| crystal | functional | GB segregation free energy [eV] |
|---|---|---|
| W impurity in Pt at T = 550 K | ML-DFT-r2SCAN | -0.04 |